Estimates, from a fitted model

Columns: ML-estimated band gap [eV]; ML-estimated volume per atom [Å³]; ML-estimated Debye characteristic temperature [kelvins]; ML-estimated polycrystalline bulk modulus [GPa]; ML-estimated melting temperature T_m [K]
Na4Ce2Te2S9: 1.90, 25, 243, 33.3, 980
La3W(FO2)3: 3.94, 14.1, 349, 113, 1800
RbY0.5La0.5S2: 3.80, 29, 268, 42.4, 1800
Ca0.8Ba0.2CN2: 4.56, 14.9, 368, 70, 1500
Cs2Ta3Cl9: 1.40, 27, 151, 18.7, 880
Fe2TeO: 0.89, 16.3, 232, 53, 1300
Cd0.7Pb0.3I2 (P63mc): 2.84, 38, 114, 17.0, 690
Hg2SbN3: 0.96, 17.3, 218, 81, 890
CsZn2BCl2O3: 6.34, 22, 218, 26.4, 1000
Ho2As3H5O10: 4.67, 12.0, 327, 51, 880
La(GaTe2)3: 0.85, 31, 190, 34.6, 1200
NaAgSe4 (P212121, #19): 1.64, 25, 166, 23.5, 650
Fe0.43Ni0.57SiN2: 2.12, 10.2, 671, 183, 1800
MnMo2O6: 1.66, 12.4, 391, 103, 1400
Na3EuV2O8: 2.86, 13.9, 386, 70, 1400
Bi2Te0.71Se2.29: 0.26, 30, 176, 41.6, 940
In0.08Sb1.92Te3: 0.32, 32, 163, 34.8, 840
YAl3B4S12: 3.27, 19.2, 366, 52, 1100
Cd3Sb2TeO9: 3.45, 13.9, 304, 79, 1300
In8As7Sb (F-43m): 0.28, 29, 239, 58, 1100
Er2Ir2Se7: 0.89, 21, 219, 83, 1600
In0.8AgSn0.2O2: 2.77, 14.4, 294, 129, 1500
RbAsH2O2: 4.41, 16.8, 210, 15.5, 570
BaCuS3: 1.23, 23, 246, 46.6, 1100
K3BiH8O7: 3.76, 12.0, 288, 26.2, 670
MgHgAs4Sn2: 0.36, 27, 224, 56, 920
Tl9CeTe5.7S0.3: 0.49, 32, 121, 28.4, 940
Nd8Bi2O15: 3.17, 16.0, 340, 122, 2100
BiFe0.47Sc0.53O3: 2.06, 13.4, 340, 103, 1500
C4H19Cs19Sn7N4O19: 2.98, 20, 155, 16.0, 670
HfFe2O4: 2.07, 11.8, 392, 147, 1900
Zn2Ge0.95Si0.05O4: 4.80, 13.3, 374, 119, 1700